Rough figures, taken from calculations and perturbed at random

approximate DFT-HSE06 run on bixbyite In2O3 [Ia-3], Si on In's site next to a vacancy of In (remark: the host may rearrange around Si_In–v_In(+1)) finished: Eb for (Si_In–V_In)• formed from Si_In• + V_In× (> 0 is attractive) = 1.09 eV
approximate DFT-HSE06 run on baddeleyite-type HfO₂, defect pair of Hf-site In and Hf-site Sn finished: Eb for neutral pair from neutral constituents (> 0 is attractive) = 0.19 eV
approximate DFT-HSE06 run on O4 Si1 Zr1 [I4₁/amd], defect pair of a Zr vacancy and H in an interstitial position (remark: the host may rearrange around v_Zr–H_i(0); the host may rearrange around v_Zr(0)) finished: Eb for neutral pair from neutral constituents (> 0 is attractive) = 5.93 eV
approximate DFT-r2SCAN run on YF3 [Pnma], S migration by the interstitial mechanism, orthorhombic, charge +2 finished: migration energy along [0 1 0] = 0.69 eV
approximate DFT-HSE06 run on rhombohedral LaAlO3 [R-3c], Ca on La's site next to Sr on La's site finished: Eb for neutral pair from neutral constituents (> 0 is attractive) = 0.27 eV
approximate DFT-HSE06 run on TiO2 [I41/amd], Pt migration by the interstitial mechanism, anatase, charge +2 finished: migration barrier for 3D diffusion = 1.85 eV
approximate DFT-HSE06 run on ordered Hf₀.₅Zr₀.₅O₂ [Pc], defect pair of O-site C and O-site C, atomically ordered alloy (remark: the host may rearrange around C_O–C_O(+6); C_O–C_O(+6) may not be converged; a level of C_O–C_O may be missing) finished: trap level Et − Ev (+4/+6) = 1.94 eV
approximate DFT-HSE06 run on low quartz (SiO₂), defect pair of O-site C and Si-site Ge (remark: C_O–Ge_Si can rearrange into a lower defect) finished: trap level Et − Ev (-2/-1) = 5.74 eV
approximate DFT-HSE06 run on diamond cubic Si, defect pair of substitutional Zn and Ni in an interstitial position finished: trap depth Ec − Et (-1/0) = 0.11 eV
approximate DFT-HSE06 run on Hf1 O4 Si1 [I4₁/amd], defect pair of Si-site Al and Hf-site La (remark: Al_Si–La_Hf can rearrange into a lower defect) finished: Eb for (Al_Si–La_Hf)′ formed from Al_Si× + La_Hf′ (> 0 is attractive) = -0.09 eV
approximate DFT-r2SCAN run on GaAs [F-43m], Mg migration by the interstitial mechanism, zinc-blende, charge +2 finished: migration barrier for 3D diffusion = 0.65 eV
approximate DFT-HSE06 run on beta-Ga₂O₃, defect pair of Ga-site Be and O-site C finished: Eb for (Be_Ga–C_O)••• formed from Be_Ga′ + C_O•••• (> 0 is attractive) = 2.08 eV
approximate DFT-HSE06 run on 4H-SiC, defect pair of a C self-interstitial and O in an interstitial position finished: Eb for (Cᵢ–Oᵢ)× formed from Cᵢ× + Oᵢ× (> 0 is attractive) = 1.98 eV
approximate DFT-r2SCAN run on GaN [P63mc], P migration by the interstitial mechanism, wurtzite, charge +3 finished: migration energy in the (0 0 1) plane = 1.01 eV
approximate DFT-HSE06 run on C [Fd3̄m], interstitial Li diffusion, diamond-cubic, 1+ charge state finished: migration barrier for 3D diffusion = 2.14 eV
approximate DFT-HSE06 run on zinc-blende GaP [F-43m], Cd on Ga's site next to Mg on Ga's site finished: Eb for (Cd_Ga–Mg_Ga)′ formed from Cd_Ga′ + Mg_Ga′ + h⁺ (> 0 is attractive) = 0.41 eV